Estimates for ideal, clean interfaces

[surrogate r2SCAN+rVV10] P63/mmc Ti(0001) on P4/mmm FeNi(001): ideal work of separation (W_sep) = 4.88 J m⁻²
[surrogate r2SCAN+rVV10] Fd-3m Lu2Ti2O7(110) on I4/mcm BaTe2(112): ideal work of separation (W_sep) = 0.73 J m⁻²
[surrogate r2SCAN+rVV10] TmTl (110) covered by TiAl3 (112): ideal work of separation (W_sep) = 2.24 J m⁻²
[surrogate r2SCAN+rVV10] CuAu3 (111) covered by Yb (111): ideal work of separation (W_sep) = 2.83 J m⁻²
[surrogate r2SCAN+rVV10] P63/mmc Mg(0001) on Pnma LaInO3(100) (remark: this method failed a lab check: work of separation): ideal work of separation (W_sep) = 1.67 J m⁻²
[surrogate r2SCAN+rVV10] La (111) on top of NbN (110) (remark: this method has passed no lab check, and failed one on pairs that react): separation work = 3.31 J m⁻²
[surrogate r2SCAN+rVV10] Fm-3m Pd(110) on Fm-3m TiN(100): ideal work of separation (W_sep) = 2.58 J m⁻²
[surrogate r2SCAN+rVV10] TiSi2 (021) [Cmcm] covered by Ni3S2 (01-12): ideal work of separation (W_sep) = 2.67 J m⁻²